Neural-network predictions for possibly hypothetical materials (not first-principles results).

[ML-r2SCAN with HSE06 band edges] ZnGe₂O₅ (Pbam, #55), yttrium replacing zinc (Y_Zn) (remark: further charges may be stable): (0/+) donor level above the valence band = 4.14 eV
[ML-r2SCAN+rVV10] Pnma CaTiO₃(001)/Ibam Ba₂ZnAs₂(010) (remark: this method failed a lab check): work of separation = 0.77 J/m²
[ML-DFT-r2SCAN] amorphous SiO2/HfO2 with an oxide layer of 75% Na and 25% In (remark: a learned potential made the glass; this method failed a lab check; the HfO2 is largely crystalline): gate threshold voltage shift = -1.331 V
[ML-r2SCAN+rVV10] CoAl(110) on Li3PO4(110) (lithiophosphate structure) (remark: this method failed a lab check): work of separation = 0.49 J/m²
[ML-r2SCAN+rVV10 with HSE06 band edges] Bi(0001) on ZnAl2O4(001) (spinel structure): Schottky barrier Φn = 2.68 eV
[ML-r2SCAN+U] orthorhombic Li₂NiO₂: formation enthalpy = -1.66 eV per atom
[ML-r2SCAN with HSE06 band edges] Si(100) contacted by VIr (remark: this method failed a lab check): Schottky barrier Φn = 0.58 eV
[ML-DFT-r2SCAN] Si(100) contacted by VH₂, with B segregated at the interface: γ_int = 1.19 J/m²